* C7H13CoN12 (P-1, No. 2), (1-11) slab, from the bulk band edges: ML-r²SCAN+rVV10 valence band maximum below the vacuum level 5.91 eV
* O5 P1 Y2 (C2/c, No. 15), (110) slab, from the bulk band edges: ML-r²SCAN+U valence band maximum below the vacuum level 5.73 eV
* Al2 Ge1 S4 (Pnma, No. 62), (210) slab, from the bulk band edges: ML-HSE valence band maximum below the vacuum level 6.30 eV
* Te2S4 (Cmc21), (110) surface, from the bulk band edges: ML-HSE valence band maximum below the vacuum level 5.82 eV